Surrogate-model predictions for known or invented materials:

[an ML model of a dielectric-dependent hybrid+SOC] β-AlIn0.25Ga0.75O3–β-Al1.5In0.25Ga0.25O3 heterointerface grown on β-Al2O3(010) (remark: this method failed a lab check): VBO (first layer − the second layer) = 0.16 eV